Estimates for ideal, clean interfaces

ML-estimated r2SCAN+rVV10 run on calcium(111)/zinc oxide (101̄0) (remark: this method failed a lab check: a work of adhesion's change between two substrates) finished: W_sep = 1.77 J m⁻²
ML-estimated r2SCAN+rVV10 run on hexagonal copper scandium oxide (101̄0)/tetragonal Cu₂CdGeTe₄(103) finished: W_sep = 0.63 J m⁻²
ML-estimated r2SCAN+rVV10 run on orthorhombic palladium monosilicide (111)/cubic MgAg(110) finished: W_sep = 2.16 J m⁻²
ML-estimated r2SCAN+rVV10 run on hexagonal ruthenium(101̄0)/cubic niobium(110) finished: W_sep = 5.9 J m⁻²
ML-estimated r2SCAN+rVV10 run on rhombohedral AgScO₂(0001)/tetragonal AlInP₂(100) [zincblende (110)] finished: W_sep = 1.7 J m⁻²
ML-estimated r2SCAN+rVV10 run on P42/mnm RuO2(110) on P212121 BeO2H2(001) (remark: this method failed a lab check: work of separation) finished: W_sep = 1.04 J m⁻²
ML-estimated r2SCAN+rVV10 run on hexagonal Zr₃Al₃C₅(0001)/trigonal CuScS₂(112̄0) (remark: this method failed a lab check: work of separation) finished: W_sep = 1.85 J m⁻²
ML-estimated r2SCAN+rVV10 run on cubic ZrW₂(110)/hexagonal Nb₄AlC₃(0001) finished: W_sep = 4.65 J m⁻²
ML-estimated r2SCAN+rVV10 run on aluminum(111)/PtCoO₂(112̄0) (remark: this method has passed no lab check, and failed one on pairs that react) finished: W_sep = 3.31 J m⁻²
ML-estimated r2SCAN+rVV10 run on rhombohedral cesium oxide (101̄4)/cubic gallium arsenide (100) finished: W_sep = 1.11 J m⁻²
ML-estimated r2SCAN+rVV10 run on C2/c SnNb2O6(001) on Pnma TlAgTe(001) finished: W_sep = 0.36 J m⁻²
ML-estimated r2SCAN+rVV10 run on monoclinic bismuth vanadate (110)/orthorhombic aluminum tantalate (010) finished: W_sep = 1.11 J m⁻²
ML-estimated r2SCAN+rVV10 run on cubic zirconium dodecaboride (110)/tetragonal OsAl₂(101) (remark: this method failed a lab check: work of separation) finished: W_sep = 3.69 J m⁻²
ML-estimated r2SCAN+rVV10 run on cubic rubidium germanium iodide (100)/tetragonal praseodymium oxyiodide (001) finished: W_sep = 0.18 J m⁻²
ML-estimated r2SCAN+rVV10 run on tetragonal Ti₄O₅(101)/cubic lead selenide (110) (remark: this method failed a lab check: work of separation) finished: W_sep = 1.66 J m⁻²
ML-estimated r2SCAN+rVV10 run on hexagonal ruthenium(101̄0)/orthorhombic antimony trisulfide (100) (remark: this method failed a lab check: work of separation) finished: W_sep = 2.81 J m⁻²
ML-estimated r2SCAN+rVV10 run on cubic thallium hexachloroplatinate (111)/rhombohedral TlErS₂(0001) finished: W_sep = 0.24 J m⁻²
ML-estimated r2SCAN+rVV10 run on cubic LaPt₂(111)/cubic sodium oxide (110) (remark: this method failed a lab check: work of separation) finished: W_sep = 1.56 J m⁻²
ML-estimated r2SCAN+rVV10 run on monoclinic PbTi₃O₇(001)/cubic zinc sulfide (111)A finished: W_sep = 0.87 J m⁻²
ML-estimated r2SCAN+rVV10 run on monoclinic neodymium metaborate (101̄)/tetragonal SmSF(001) finished: W_sep = 0.55 J m⁻²
ML-estimated r2SCAN+rVV10 run on orthorhombic tungsten diphosphide (010)/rhombohedral gallium oxide (011̄2) (remark: this method failed a lab check: work of separation) finished: W_sep = 0.83 J m⁻²
ML-estimated r2SCAN+rVV10 run on iridium(001)/Sr-terminated strontium stannate (010) (remark: this method failed a lab check: a work of adhesion's change between two substrates) finished: W_sep = 1.2 J m⁻²
ML-estimated r2SCAN+rVV10 run on orthorhombic tungsten ditelluride (001)/tetragonal niobium phosphide (001) finished: W_sep = 1.83 J m⁻²
ML-estimated r2SCAN+rVV10 run on tetragonal NbPd₃(112)/rhombohedral lanthanum aluminate (112̄0) (remark: this method failed a lab check: work of separation) finished: W_sep = 1.66 J m⁻²
ML-estimated r2SCAN+rVV10 run on tetragonal indium(001)/hexagonal ZrNi₃(101̄1) finished: W_sep = 3.2 J m⁻²
ML-estimated r2SCAN+rVV10 run on calcium(001)/K-terminated potassium magnesium fluoride (001) (remark: this method failed a lab check: a work of adhesion's change between two substrates) finished: W_sep = 0.22 J m⁻²
ML-estimated r2SCAN+rVV10 run on Pnma NiSi(011) on Pm-3m MgAg(111) finished: W_sep = 2.38 J m⁻²
ML-estimated r2SCAN+rVV10 run on cubic Pd₃Sn(111)/cubic gold(100) finished: W_sep = 2.59 J m⁻²
ML-estimated r2SCAN+rVV10 run on P6/mmm NbB2(0001) on Pnnm InS(100) (remark: this method failed a lab check: work of separation) finished: W_sep = 2.92 J m⁻²
ML-estimated r2SCAN+rVV10 run on Ce(001) on TaN(10−11) (ε-TaN structure) (remark: this method has passed no lab check, and failed one on pairs that react) finished: W_sep = 3.29 J m⁻²
ML-estimated r2SCAN+rVV10 run on orthorhombic hafnium pentatelluride (010)/hexagonal Zr₅Si₃(0001) finished: W_sep = 1.87 J m⁻²
ML-estimated r2SCAN+rVV10 run on hexagonal nickel nitride (0001)/cubic TiW(111) [bcc (111)] finished: W_sep = 5.89 J m⁻²